Properties predicted by machine learning for real and hypothetical materials (not first-principles results):

Pt(001) on Mo5Si3(101) (W5Si3 structure) by ML-r²SCAN+rVV10 (remark: this method failed a lab check) → W_sep 5.0 J/m²
Ba(110) on an Al₂SiO₅(101) (andalusite type) substrate by ML-r²SCAN+rVV10 (remark: this method failed a lab check) → W_sep 1.1 J/m²
Cu(001) on a B-terminated MgB₂(101̄4) (aluminium diboride type) substrate by ML-r²SCAN+rVV10 (remark: this method failed a lab check) → W_sep 2.6 J/m²
Na(110) on a La₂SiO₅(1̄01) (X1 oxyorthosilicate type) substrate by ML-r²SCAN+rVV10 (remark: this method failed a lab check) → W_sep 0.5 J/m²
Al₃Sc(111) on a MgTiO₃(0001) (ilmenite type) substrate by ML-r²SCAN+rVV10 (remark: this method failed a lab check) → W_sep 1.0 J/m²
Pb(001) on a TiC(110) (rock salt type) substrate by ML-r²SCAN+rVV10 (remark: this method failed a lab check) → W_sep 2.0 J/m²
Zr(0001) on a CaTiO₃(100) (orthorhombic perovskite type) substrate by ML-r²SCAN+rVV10 (remark: this method failed a lab check) → W_sep 2.4 J/m²
Cu(111) on ZnAl2O4(001) (spinel structure) by ML-r²SCAN+rVV10 (remark: this method failed a lab check) → W_sep 0.9 J/m²